Machine-learning estimates, not calculations

ML-predicted r²SCAN+rVV10 gives the orthorhombic Sr3As4(110)/tetragonal AgLaOS(102) interface a work of separation of 0.87 J/m². ML-predicted r²SCAN+rVV10 predicts that the tetragonal YSi2(101)/stannite Ag2ZnSnS4(001) interface (remark: this method failed a lab check: work of separation) has a work of separation of 1.37 J/m². ML-predicted r²SCAN+rVV10 gives the tetragonal Ta3B2(110)/trigonal BaMg2Bi2(0001) interface (remark: this method failed a lab check: work of separation) a work of separation of 1.85 J/m². ML-predicted r²SCAN+rVV10 gives the hexagonal CdSe(10-10)/rhombohedral B(10-11) interface a work of separation of 1.56 J/m². ML-predicted r²SCAN+rVV10 gives the Na(110)/Y-terminated aluminium diboride-type YB2(0001) interface (remark: this method has passed no lab check, and failed one on pairs that react) a work of separation of 0.93 J/m². ML-predicted r²SCAN+rVV10 predicts that the cubic YB12(100)/fcc Ag(111) interface has a work of separation of 1.84 J/m². ML-predicted r²SCAN+rVV10 predicts that the hexagonal Tm(10-11)/hexagonal Nb4AlC3(0001) interface has a work of separation of 3.32 J/m². ML-predicted r²SCAN+rVV10 predicts that Pm-3m SmRh(100) on I41md NbAs(101) has a work of separation of 3.65 J/m². ML-predicted r²SCAN+rVV10 predicts that the rhombohedral Y6WO12(10-11)/rhombohedral RbSmS2(0001) interface has a work of separation of 0.43 J/m². ML-predicted r²SCAN+rVV10 gives the AlB2-type YSi2(11-20)/monoclinic ZrS3(001) interface (remark: this method failed a lab check: work of separation) a work of separation of 0.73 J/m². ML-predicted r²SCAN+rVV10 predicts that the cubic CoSi2(110)/orthorhombic BaCO3(001) interface (remark: this method failed a lab check: work of separation) has a work of separation of 0.42 J/m². ML-predicted r²SCAN+rVV10 gives Pmmn Cu3Al(100) on Pnma GeSe(100) (remark: this method failed a lab check: work of separation) a work of separation of 0.96 J/m². ML-predicted r²SCAN+rVV10 predicts that the rhombohedral InF3(0001)/β-TeO3(0001) interface has a work of separation of 1.54 J/m². ML-predicted r²SCAN+rVV10 predicts that the rhombohedral GaF3(01-12)/cubic SrO(100) interface has a work of separation of 0.54 J/m². ML-predicted r²SCAN+rVV10 gives the cubic ScS(100)/hexagonal MnAs(10-10) interface a work of separation of 1.01 J/m². ML-predicted r²SCAN+rVV10 gives Pm-3m MgAg(110) on P212121 BeO2H2(001) (remark: this method failed a lab check: work of separation) a work of separation of 0.67 J/m². ML-predicted r²SCAN+rVV10 gives the fcc Pt(100)/trigonal SrZn2As2(10-11) interface (remark: this method failed a lab check: work of separation) a work of separation of 2.39 J/m². ML-predicted r²SCAN+rVV10 gives the C40 NbGe2(10-10)/orthorhombic Ag3AsS4(010) interface (remark: this method failed a lab check: work of separation) a work of separation of 1.57 J/m². ML-predicted r²SCAN+rVV10 predicts that Pm-3n V3Si(111) on P-3m1 PtSe2(0001) has a work of separation of 2.72 J/m². ML-predicted r²SCAN+rVV10 predicts that Im-3m Mo(110) on R-3m Bi2Te2S(0001) (remark: this method failed a lab check: work of separation) has a work of separation of 1.7 J/m². ML-predicted r²SCAN+rVV10 predicts that the trigonal CaMg2As2(0001)/trigonal CaO2H2(0001) interface has a work of separation of 0.7 J/m². ML-predicted r²SCAN+rVV10 gives the tetragonal Ta2Si(211)/rhombohedral PdCoO2(0001) interface a work of separation of 5.67 J/m². ML-predicted r²SCAN+rVV10 gives the trigonal Te(10-10)/rock-salt MgO(100) interface a work of separation of 0.36 J/m². ML-predicted r²SCAN+rVV10 gives the monoclinic TaSe3(10-2)/rock-salt KI(100) interface (remark: this method failed a lab check: work of separation) a work of separation of 0.21 J/m².